ZrRuSi on Cd2SeTe(110) / ML-DFT (r2SCAN) / specific interface energy γ<sub>i</sub> 0.72 J/m²
YPd<sub>3</sub> on top of Ge(111) / ML-DFT (r2SCAN) / specific interface energy γ<sub>i</sub> 0.13 J/m²